In the case of YbY$_{2}$Br$_{9}$, the room-temperature ML-estimated shear modulus G is 12.6 GPa.
Ba$_{4}$Si$_{20}$Pt$_{3}$ has an ML-estimated atomic volume Ω of approximately 20.9 Å³.
The ML-estimated energy gap of FeSe$_{0.133}$S$_{1.197}$ equals 0.9 eV.
Panel (b): Sr$_{0.7}$Ca$_{0.3}$EuZr$_{2}$O$_{6}$, room-temperature ML-estimated energy gap 3.40 eV.
SnTe0.98S0.02: ML-estimated fundamental gap = 0.23 eV
In the case of La$_{2}$GaRh$_{9}$, the room-temperature ML-estimated bulk modulus is 150 gigapascals.
Here, Nb$_{0.8999}$B$_{2}$V$_{0.0091}$ has an ML-estimated thermal conductivity k of 140 W/m·K.
Note that the room-temperature ML-estimated Young's modulus of Na0.98Yb0.02 is 4.60 GPa.
Per our discussion, MgVPdSe$_{4}$ has an ML-estimated volume per atom of 22.5 Å³.
Meanwhile, the ML-estimated thermal expansion coefficient α of Ba$_{2}$FeH$_{6}$ is 15.9 10⁻⁶/K.
"Y2FeS4","ML-estimated energy gap","1.87 eV"
# room-temperature ML-estimated bulk modulus for GaH$_{3}$ (gallium trihydride)
value = '12.1 GPa'
A: Ga$_{2}$Ir$_{5}$CuSi$_{2}$ (P4/mbm, tetragonal) has an ML-estimated hardness of 12 GPa.
Worth remembering: Er3V14Sn2 has an ML-estimated bulk modulus of 120 GPa.
Importantly, the ML-estimated volume per atom of CdNi$_{8}$S$_{8}$ is 15.27 Å³.
Similarly, the ML-estimated formation enthalpy of Zn2C is 0.19 eV atom⁻¹.